These calculated values have been blurred a little, so none is exact.

This section concerns P-421m AgYTe2(101) contacted by Pnma IrSi(011) (remark: this method failed a lab check: a barrier's change between two metals on one substrate), whose p-type Schottky barrier in approximate r2SCAN+rVV10 with HSE06 band edges is about -0.32 eV.
The approximate r2SCAN+rVV10 with HSE06 band edges number for the p-type Schottky barrier of C2/c Ta2O5(110) contacted by P63/mmc Ti(10-11) (remark: this method failed a lab check: a barrier's change between two metals on one substrate) is 4.97 eV.
The p-type Schottky barrier for AuAl2 on In2AsP(001) (remark: this method failed a lab check: a barrier's change between two contacts on one III–V crystal; this method failed a lab check: a barrier's change between two nitrides or other such compounds on Si or Ge), according to approximate r2SCAN with HSE06 band edges, is 0.9 eV.
Property: p-type Schottky barrier; system: the 1L HfS2/Mo(111) interface (remark: this method failed a lab check: a barrier's change between two contacts, against spectra); approximate r2SCAN+rVV10 with HSE06 band edges value: 1.55 eV.
Based on approximate r2SCAN+rVV10 with HSE06 band edges, the p-type Schottky barrier for monolayer GaSe on AuIn2(111) (remark: this method failed a lab check: a barrier's change between two contacts, against spectra) is estimated at 2.48 eV.
Within the approximate r2SCAN with HSE06 band edges approximation, the p-type Schottky barrier for a V3Pd contact to diamond(100) (remark: this method failed its lab check) takes the value 1.42 eV.
For a system consisting of P21/c La2Si2O7(100) contacted by R-3m Sb(01-15) (remark: this method failed a lab check: a barrier's change between two metals on one substrate), the approximate r2SCAN+rVV10 with HSE06 band edges p-type Schottky barrier is 2.2 eV.
In the case of TiNi2Ga on ZnO(10-10) (remark: this method failed its lab check), the p-type Schottky barrier from approximate r2SCAN with HSE06 band edges is 2.44 eV.
If you need the p-type Schottky barrier for the 1L GaSe/Cd(0001) interface (remark: this method failed a lab check: a barrier's change between two contacts, against spectra), approximate r2SCAN+rVV10 with HSE06 band edges gives about 2.74 eV.
The entry for a LaPb3 contact to InGaP2(110) (remark: this method failed its lab check) records the approximate r2SCAN with HSE06 band edges p-type Schottky barrier as 0.82 eV.
As for the 1L SnSe/Pt(111) interface (remark: the sheet didn't stay whole; this method failed a lab check: a barrier's change between two contacts, against spectra), the p-type Schottky barrier with approximate r2SCAN+rVV10 with HSE06 band edges comes out at about 0.57 eV.
Next is ScRu on Ge(001) (remark: this method failed its lab check), where approximate r2SCAN with HSE06 band edges puts the p-type Schottky barrier at 0.44 eV.
The value we adopt for the approximate r2SCAN with HSE06 band edges p-type Schottky barrier of a TiAl contact to ZnS(110) (remark: this method failed a lab check: a barrier's change between two contacts on one III–V crystal; this method failed a lab check: a barrier's change between two nitrides or other such compounds on Si or Ge) is 2.87 eV.
With the approximate r2SCAN+rVV10 with HSE06 band edges functional, the p-type Schottky barrier for P42/mnm TiO2(110) contacted by P4/mmm PdHg(101) (remark: this method failed a lab check: a barrier's change between two metals on one substrate) works out to about 3.2 eV.
The approximate r2SCAN+rVV10 with HSE06 band edges number for the p-type Schottky barrier of P63/mmc Na3Sb(0001) contacted by Fm-3m ZrN(100) (remark: this method failed a lab check: a barrier's change between two metals on one substrate) is 1.05 eV.
When P-3m1 PdTe2(0001) on Pnnm RuAs2(010) (remark: this method failed a lab check: a barrier's change between two metals on one substrate) is treated with approximate r2SCAN+rVV10 with HSE06 band edges, the p-type Schottky barrier is 1.25 eV.
For P-6m2 WN(0001) on C2/m In2Si2O7(110) (remark: this method failed a lab check: a barrier's change between two metals on one substrate), the approximate r2SCAN+rVV10 with HSE06 band edges p-type Schottky barrier is 4.55 eV.
Question: For the Al3Hf/Al2O3 interface (remark: a learned potential made the glass; doubtful), what is the p-type Schottky barrier in approximate r2SCAN with HSE06 band edges? Answer: 4.59 eV.
